Rough figures, taken from calculations and perturbed at random

approximate HSE06 predicts that the Si_Hf substitutional defect and the Si-on-Hf substitution on neighbouring sites in HfSiO4 (I41/amd) has a binding energy (positive if they attract) (Si_Hf(-1) + Si_Hf(-1) → Si_Hf–Si_Hf(-2)) of 3.03 eV.

approximate HSE06 predicts that the O_i-O_i pair in HfZrO4 (Pc) (an ordered alloy) has a binding energy (positive if they attract) (O_i(0) + O_i(0) → O_i–O_i(0)) of 0.24 eV.

approximate HSE06 gives F at an O site next to substitutional Zn on the In sublattice in bixbyite In2O3 a charge transition level (+1/0) below the conduction band minimum of 1.51 eV.

approximate r2SCAN gives the interstitial Cl atom carrying total charge +1 in ZnSe (F-43m) (zinc-blende) a migration barrier (in all three dimensions) of 0.45 eV.